Approximate values from a learned model for real and hypothetical materials.

Calculations on RuZn (Pmma) with ML-r²SCAN yield an estimated VBM–CBM gap of 0.0 eV.
Calculations on NbN(100)/ML α-In₂Se₃ (octahedral In down) with ML-r²SCAN+rVV10 with HSE06 band edges (remark: this method failed a lab check) yield an n-SBH of -0.4 eV.
With ML-r²SCAN+rVV10, we obtain for melt-quenched amorphous Ta₁₉.₃Hf₆Zr₄.₈O₆₉.₉ (remark: a learned potential made the glass) a Young's modulus of elasticity of 107 GPa.
With ML-r²SCAN+rVV10 with HSE06 band edges, we obtain for C2/c Ba2ZnO3(001) on P3121 BaZnO2(01-12) a VBO (Ba₂ZnO₃ relative to BaZnO₂) of 0.0 eV.
Calculations on CuGe₁₄Mo₇O₄₄ (Pm) with ML-HSE yield an electronic dielectric constant of 4.4.
With ML-r²SCAN, we obtain for melt-quenched amorphous Hf₁₇.₁Al₈Ti₈La₁.₇O₆₅ (remark: a learned potential made the glass) a low-frequency dielectric constant of 19.
With ML-r²SCAN, without spin-orbit coupling, averaged at 300 K, over all directions, we obtain for BaLaAlTiO₆ (P1̄) an average effective mass of holes of 2.3 m0.
Calculations on Co₄Ni₃Pt (P6̄m2) with ML-r²SCAN yield a Drude plasma energy ħΩ_p of 5.8 eV.
With ML-r²SCAN, we obtain for O-terminated diamond(111) covered by Pd an interfacial energy of -0.5 J m⁻².
Calculations on NaAgSnS₃ (P1̄) with ML-r²SCAN+rVV10 (remark: without LO-TO splitting) yield a highest Γ-point phonon frequency of 364 cm-1.
Calculations on Ba₂La₄SnPd₄Ru₂ (P2/m) with ML-r²SCAN yield a ρ(300 K) of 88 μΩ·cm.
With ML-HSE06 with spin–orbit coupling, we obtain for the interface of Cd₀.₆₂₅Hg₀.₃₇₅S with In₀.₄₃₇₅Al₀.₃₁₂₅Ga₀.₂₅As on Cd₀.₃₇₅Mg₀.₆₂₅Se(001) (remark: this method failed a lab check) a VBO (Hg₀.₃₇₅Cd₀.₆₂₅S relative to In₀.₄₃₇₅Al₀.₃₁₂₅Ga₀.₂₅As) of -0.8 eV.
Calculations on monolayer BiOCl on Ru(0001) with ML-r²SCAN+rVV10 yield an unrelaxed work of separation W_sep of 0.6 J m⁻².
Calculations on BaTaNbS₆ (P1) with ML-r²SCANh yield a static dielectric constant κ of 19.
Calculations on BaGe7P12 (R-3) with ML-r²SCAN yield an electronic dielectric constant of 12.
Calculations on Pb₅Ti₆GeO₁₈ (P4mm) with ML-r²SCAN yield a high-frequency dielectric constant ε∞ (r2SCAN) of 5.8.